Bi2FeTa3O8 [P-43m] by ML-r2SCAN -> plasma frequency 2.54 eV
Ni3CuIn3Ta [Pm-3m], nickel diffusing interstitially, path: the easiest by ML-r²SCAN on a learned potential's paths -> migration barrier 0.66 eV